Machine-learning estimates, not calculations

| crystal | theory | W$_{sep}$ [J m⁻²] |
|---|---|---|
| orthorhombic Sb$_{2}$S$_{3}$(100) on rhombohedral RbSmO$_{2}$(10$\bar{1}$4) | surrogate r2SCAN+rVV10 | 0.47 |
| cubic Nb$_{3}$Te(111) on cubic CoSi$_{2}$(111) | surrogate r2SCAN+rVV10 | 3.8 |